Surrogate-model predictions

[surrogate r²SCAN+rVV10] film of Ba(110) on N-terminated tungsten carbide-type TaN(0001) (remark: this method has passed no lab check, and failed one on pairs that react): interface separation energy = 3.59 J m⁻²
[surrogate r²SCAN+rVV10] film of Ba₂ZrO₄(001) on cubic C(111): work of separation per unit area = 0.1 J m⁻²